Machine-learning estimates, not calculations

{"formula": "wurtzite GaN", "sg": "P63mc", "case": "Se on N's site next to a vacancy of Ga", "xc": "ML-predicted HSE06", "binding energy, neutral complex from neutral partners [eV]": 4.5}
{"formula": "4H-SiC", "case": "single N atom replacing C immediately neighbouring a single Al atom replacing Si", "xc": "ML-HSE06", "pair binding energy for a Fermi level at the conduction band's bottom [eV]": 0.96}
{"formula": "β-Si3N4", "case": "S in place of one N atom paired with a Li_i interstitial", "xc": "ML-HSE06", "binding energy evaluated at mid-gap [eV]": -0.55}
{"formula": "bixbyite In2O3", "sg": "Ia-3", "case": "complex of substitutional W on the In sublattice and W replacing an In atom", "xc": "estimated HSE06", "binding energy at E_F = the host's own trapped hole's level [eV]": -2.49}
{"formula": "bixbyite Sc2O3", "case": "S on O's site next to interstitial Cl", "xc": "surrogate HSE06", "remark": "shallow levels aren't counted", "+3/+1 level below the conduction band minimum [eV]": 3.87}
{"formula": "2H-WS2", "case": "one K atom in an interstitial position and Re on the W sublattice on neighbouring sites", "xc": "ML-HSE06", "charge-conserving binding energy for Re_W(+1) + K_i(+1) → Re_W–K_i(+2) [eV]": -0.51}
{"formula": "baddeleyite-type HfO2", "case": "Ba_Hf-Mn_i pair", "xc": "estimated HSE06", "binding energy (attraction positive) for Ba_Hf(-2) + Mn_i(+2) → Ba_Hf–Mn_i(0) [eV]": 1.48}
{"formula": "baddeleyite (ZrO2)", "case": "Si on Zr's site next to W on Zr's site", "xc": "ML-estimated HSE06", "binding energy (positive if they attract) (Si_Zr(-2) + W_Zr(-1) → Si_Zr–W_Zr(-3)) [eV]": -0.26}
{"formula": "HfZrO4", "sg": "Pc", "case": "V_O vacancy beside a Zr_O substitution, an ordered alloy", "xc": "estimated HSE06", "Fermi-level-dependent binding energy at the host's own trapped hole's level [eV]": -0.52}
{"formula": "InGaZnO4", "sg": "P2/m", "case": "complex of a F atom occupying an O site and substitutional Y on the Ga sublattice, an ordered alloy", "xc": "ML-estimated HSE06", "binding energy evaluated at the conduction band's bottom [eV]": 0.25}
{"formula": "zinc-blende GaAs", "case": "O atom occupying an As site next to Se substituting for As", "xc": "ML-HSE06", "binding energy (positive if they attract) (O_As(+1) + Se_As(+1) → O_As–Se_As(+2)) [eV]": -0.15}
{"formula": "cubic diamond (C)", "case": "extra Cr atom between lattice sites as a nearest neighbour of a single Cr interstitial", "xc": "estimated HSE06", "remark": "shallow levels aren't counted", "+4/+3 level, VBM-referenced [eV]": 0.06}
{"formula": "BeO", "case": "+4 state of diffusing Zr interstitials, wurtzite", "xc": "estimated HSE06", "kinetic barrier to long-range diffusion [eV]": 2.57}
{"formula": "TiO2", "sg": "I41/amd", "case": "mobile interstitial In in charge state +1, anatase", "xc": "ML-estimated r2SCAN", "kinetic barrier to long-range diffusion [eV]": 0.9}
{"formula": "wurtzite AlN", "case": "1NN complex of one Mn atom in an interstitial position with substitutional Si on the Al site", "xc": "ML-HSE06", "remark": "shallow levels aren't counted", "E_C − ε(+1/0) [eV]": 0.79}
{"formula": "α-Al2O3", "case": "one F atom in place of a host O atom with Ni at an interstitial site as its nearest neighbour", "xc": "estimated HSE06", "remark": "shallow levels aren't counted", "+4/+3 charge-state transition energy above the VBM [eV]": 0.33}
{"formula": "CuAu-I ordered InGaAs2", "sg": "P-4m2", "case": "nearest-neighbour configuration of Mg occupying one Ga site and Ag on the Ga sublattice, an ordered alloy", "xc": "ML-predicted HSE06", "E_B (neutral) [eV]": 0.15}
{"formula": "zinc-blende ZnTe", "case": "Hf_Zn-In_Zn pair", "xc": "ML-HSE06", "remark": "shallow levels aren't counted", "+3/+1 level, VBM-referenced [eV]": 1.13}
{"formula": "zincite (ZnO)", "case": "complex of an extra, interstitial Cl atom and a Na atom at an interstitial site", "xc": "estimated HSE06", "pair binding energy for a Fermi level at the valence band's top [eV]": -0.25}
{"formula": "Si-I", "case": "Sb on Si's site next to interstitial Co", "xc": "estimated HSE06", "remark": "shallow levels aren't counted", "thermodynamic +1/0 level above the valence band [eV]": 0.98}
{"formula": "zinc-blende BAs", "case": "Na_B-V_B pair carrying total charge -1", "xc": "ML-estimated r2SCAN", "diffusion barrier [eV]": 3.63}
{"formula": "fluorite CaF2", "case": "S_int(-2)", "xc": "ML-r2SCAN", "migration barrier [eV]": 1.12}
{"formula": "zinc-blende InP", "case": "As_P-Ba_In complex", "xc": "ML-HSE06", "energy released by the reaction As_P(0) + Ba_In(+1) → As_P–Ba_In(+1) [eV]": 0.21}
{"formula": "sphalerite-type CdTe", "case": "Br on the Te site next to C substituting for Te", "xc": "estimated HSE06", "binding energy (positive if they attract) (Fermi level at mid-gap) [eV]": 0.63}
{"formula": "rutile SnO2", "case": "indium in place of one tin atom beside arsenic replacing an oxygen atom", "xc": "surrogate HSE06", "remark": "shallow levels aren't counted", "transition level above valence band (+2/0) [eV]": 1.99}
{"formula": "germanium", "case": "Mo substituting for Ge beside C on the Ge site", "xc": "ML-estimated HSE06", "pair binding energy for a Fermi level at the valence band's top [eV]": -0.03}
{"formula": "zinc-blende GaSb", "sg": "F-43m", "case": "Si substituting for Ga beside an As atom occupying a Sb site", "xc": "ML-HSE06", "association energy for As_Sb(0) + Si_Ga(+1) → As_Sb–Si_Ga(+1) [eV]": -0.04}
{"formula": "hafnon, HfSiO4", "case": "nearest-neighbour pair of substitutional Al on the Hf site and one Al atom in place of a host Si atom", "xc": "estimated HSE06", "energy released by the reaction Al_Hf(0) + Al_Si(0) → Al_Hf–Al_Si(0) [eV]": 1.08}
{"formula": "fluorite CeO2", "case": "Fe on Ce's site next to Zr on Ce's site", "xc": "ML-predicted HSE06", "binding energy of the -1 complex [eV]": 0.21}
{"formula": "GeO2", "sg": "P3121", "case": "migration of interstitial selenium, α-quartz, charge +4", "xc": "ML-r2SCAN", "migration barrier [eV]": 1.55}
{"formula": "ZnSe", "sg": "F-43m", "case": "+3 state of interstitially diffusing La, zinc-blende", "xc": "ML-predicted r2SCAN", "kinetic barrier to long-range diffusion [eV]": 1.33}
{"formula": "beta-Ga2O3", "sg": "C2/m", "case": "Ti on Ga's site next to interstitial vanadium (V, which isn't a vacancy)", "xc": "surrogate hybrid DFT (HSE06)", "binding energy (positive if they attract) (Ti_Ga(+1) + vanadium_i(+2) → Ti_Ga–vanadium_i(+3)) [eV]": -0.82}